Surrogate-model predictions

With estimated r2SCAN+rVV10, we obtain for Ta4AlC3(0001) deposited on TaB(010) an ideal work of separation (W_sep) of 5.87 J m-2. With estimated r2SCAN+rVV10, we obtain for Ir2Si(001) deposited on NbRh3(111) an ideal work of separation (W_sep) of 4.37 J m-2.